Machine-learning estimates for known or invented materials (not calculations).

compound, space group, case, functional, result
CuAl3P2Se2, P-4m2, -, ML-DFT (r2SCAN), mean linear CTE at 300 K 5.9 ×10⁻⁶ K⁻¹
Ga-Zn compound GaZn3, Pmmm, -, ML-DFT (r2SCAN), G-modulus 18.0 GPa
LiBaP (lithium barium phosphide), Pnma, (0 0 1) surface plane, ML-DFT (r2SCAN), surface energy per unit area 0.60 J m⁻²
Ti15SbS32(10-14) surface, R-3m, -, ML-DFT (r2SCAN), workfunction 5.66 eV
CuInS2, R3m, "Cu and In on each other's sites, charge: 0", ML-r²SCAN+rVV10, defect formation energy E_form of a closely spaced antisite pair 0.69 eV
Al(Pd) alloy at 850 K, -, -, ML-DFT (r2SCAN), Gibbs free energy of grain boundary segregation -0.37 eV
Mg2ZnNb2O8 (magnesium zinc niobium oxide), C2221, (1 1 0) surface plane, an ML model of the study of adsorption in HSE06+D4 (starting from r²SCAN's structures), CO adsorption energy (HSE06+D4) -0.53 eV
Sc-Pd-Ag-Au compound ScPdAgAu, I-4m2, -, ML-DFT (r2SCAN), plasma frequency ωp 4.85 eV